{"formula": "amorphous Si0.53B0.47 (density 2.815 g/cm³)", "xc": "ML-r2SCAN with HSE06's shift", "remark": "a learned potential made the glass; this method failed a lab check", "refractive index at 633 nm": 3.7}
{"formula": "amorphous Si96Ti4 oxide", "xc": "ML-r2SCAN with HSE06's shift", "remark": "a learned potential made the glass; this method failed a lab check", "refractive index at 633 nm": 1.48}
{"formula": "amorphous Si84Zr10La6 oxynitride with 24% N", "xc": "ML-r2SCAN with HSE06's shift", "remark": "a learned potential made the glass; this method failed a lab check", "refractive index at 633 nm": 1.72}
{"formula": "amorphous Si80P11Nb9 oxide", "xc": "ML-r2SCAN with HSE06's shift", "remark": "a learned potential made the glass; this method failed a lab check", "refractive index at 633 nm": 1.53}